Machine-learning estimates for real and hypothetical materials (not first-principles results).

ML-DFT (r2SCAN) gives MoTiZnO6 [Pnnm, #58] (at 300 kelvin) a lattice thermal conductivity along [001] of 2.63 W/(m·K).
ML-r2SCAN+rVV10 predicts that La4N2Te2S [C2/m, #12] (at 300 kelvin) has a lattice thermal conductivity along [001] of 2.33 W/(m·K).
ML-DFT (r2SCAN) predicts that AlLi5S4 [Immm, #71] (at 300 kelvin) has a lattice thermal conductivity along [001] of 3.6 W/(m·K).
ML-DFT (r2SCAN) predicts that Be2Li4K2O5 [P42/mnm, #136] (at 300 kelvin) has a lattice thermal conductivity along [001] of 3.26 W/(m·K).
ML-DFT (r2SCAN) gives BaHf4P6O24 [R-3, #148] (at 300 kelvin) a lattice thermal conductivity along [001] of 1.07 W/(m·K).
ML-r2SCAN+rVV10 gives ordered Ba0.5Sr0.5CaCdAsN [P-1, #2] (at 300 kelvin) a lattice thermal conductivity along [001] of 1.50 W/(m·K).
ML-r2SCAN+rVV10 gives NdTlS2 [R-3m, #166] (at 300 kelvin) a lattice thermal conductivity along [001] of 1.28 W/(m·K).
ML-DFT (r2SCAN) predicts that C7H8ClNO6 [P-1] (at 300 K) has a lattice thermal conductivity along [001] of 1.46 W/(m·K).
ML-DFT (r2SCAN) gives Ga2CsP5O16 [P-31m, #162] (at 300 kelvin) a lattice thermal conductivity along [001] of 1.80 W/(m·K).
ML-r2SCAN+rVV10 gives strontium fluoroiodide (SrIF) [P4/nmm, #129] (at 300 kelvin) a lattice thermal conductivity along [001] of 0.93 W/(m·K).
ML-r2SCAN+rVV10 predicts that W2OS3 [Pm, #6] (at 300 kelvin) has a lattice thermal conductivity along [001] of 3.10 W/(m·K).
ML-DFT (r2SCAN) gives AlLuAg2O4 [P-3m1, #164] (at 300 kelvin) a lattice thermal conductivity along [001] of 13.3 W/(m·K).
ML-DFT (r2SCAN) gives ZnMg3Ge5O14 [R-3m, #166] (at 300 kelvin) a lattice thermal conductivity along [001] of 9.4 W/(m·K).
ML-r2SCAN+rVV10 predicts that InYSSe [R3m, #160] (at 300 kelvin) has a lattice thermal conductivity along [001] of 0.65 W/(m·K).
ML-DFT (r2SCAN) gives SnZnCl6 [R-3, #148] (at 300 kelvin) a lattice thermal conductivity along [001] of 1.24 W/(m·K).
ML-DFT (r2SCAN) gives WPtSrO6 [P312, #149] (at 300 kelvin) a lattice thermal conductivity along [001] of 2.69 W/(m·K).
ML-r2SCAN+rVV10 gives SiSeSO8 [Pmc21, #26] (at 300 kelvin) a lattice thermal conductivity along [001] of 2.66 W/(m·K).
ML-DFT (r2SCAN) gives CeSnO4 [I41/amd] (at 300 K) a lattice thermal conductivity along [001] of 8.6 W/(m·K).
ML-DFT (r2SCAN) predicts that Bi2SeO5 [I4/m, #87] (at 300 kelvin) has a lattice thermal conductivity along [001] of 1.56 W/(m·K).
ML-DFT (r2SCAN) predicts that CdCu7Bi4P4O24 [P-1] (at 300 K) has a lattice thermal conductivity along [001] of 1.48 W/(m·K).
ML-DFT (r2SCAN) predicts that CsSr3Be3B3O9F4 [R3m, #160] (at 300 kelvin) has a lattice thermal conductivity along [001] of 1.22 W/(m·K).
ML-DFT (r2SCAN) gives AgKRbF6 [Cm, #8] (at 300 kelvin) a lattice thermal conductivity along [001] of 0.89 W/(m·K).
ML-DFT (r2SCAN) gives cadmium diphosphide (CdP2) [P43212, #96] (at 300 kelvin) a lattice thermal conductivity along [001] of 8.2 W/(m·K).
ML-DFT (r2SCAN) predicts that AgLa3SiS7 [P63, #173] (at 300 kelvin) has a lattice thermal conductivity along [001] of 2.64 W/(m·K).